# Values estimated by a neural network for possibly hypothetical materials (not simulated directly)

With ML-DFT-r2SCAN, we obtain for a V_O (q = 0) center in orthorhombic LiCs2AsO4 (Cmc2_1, orthorhombic) (oxygen-rich environment) a defect formation energy of 3.0 eV.
Calculations on a V_Pt (q = 0) center in trigonal Cu2Pt7 (P-31m, trigonal) (platinum-rich environment) with ML-DFT-r2SCAN yield a defect formation energy of 0.9 eV.
With ML-DFT-r2SCAN, we obtain for a V_Ca (q = 0) center in orthorhombic AgLa2Ca (Cmcm, orthorhombic) (calcium-rich environment) a defect formation energy of 1.5 eV.
With ML-DFT-r2SCAN, we obtain for a V_Se (q = 0) center in hexagonal PdHf6Se2 (P-62m, hexagonal) (selenium-rich environment) a defect formation energy of 3.7 eV.
With ML-r2SCAN+rVV10, we obtain for a V_Ge (q = 0) center in orthorhombic Ag2SrGeS4 (I222, orthorhombic) (germanium-rich environment) a defect formation energy of 2.9 eV.
With ML-DFT-r2SCAN, we obtain for a V_O (q = 0) center in triclinic C18H16O4S2 (P-1, triclinic) (oxygen-rich environment) a defect formation energy of 2.5 eV.
Calculations on a V_O (q = 0) center in rhombohedral OsCa3AlO6 (R-3c, rhombohedral) (oxygen-rich environment) with ML-DFT-r2SCAN yield a defect formation energy of 4.9 eV.
With ML-DFT-r2SCAN, we obtain for a neutral Lu vacancy in Lu2RuO6 (C2/c) (Lu-rich) a defect formation energy of 11.7 eV.
With ML-DFT-r2SCAN, we obtain for a V_Hg (q = 0) center in tetragonal Hg3Cu3Ca2S7 (P4/nmm, tetragonal) (mercury-rich environment) a defect formation energy of 0.9 eV.
Calculations on a V_Bi (q = 0) center in orthorhombic BiAuKRb (Pnma, orthorhombic) (bismuth-rich environment) with ML-r2SCAN+rVV10 yield a defect formation energy of 2.4 eV.
With ML-DFT-r2SCAN, we obtain for a V_O (q = 0) center in triclinic BiSiMoO5 (P-1, triclinic) (oxygen-rich environment) a defect formation energy of 4.7 eV.
With ML-r2SCAN+rVV10, we obtain for a neutral Sb vacancy in Sr4Sb2Se (Fd-3m) (Sb-rich) a defect formation energy of 3.4 eV.